Compound	Space group	Functional	Bulk modulus [GPa]
Li₂Zr₃N₄	P3m1	ML-PBEsol	167
NiPt2S6	C2/m	ML-r²SCAN+rVV10	46.2
ZrRhIrIn	I4̄m2	ML-r2SCAN	200
Y₅Zn	P4/mbm	ML-r2SCAN	44.4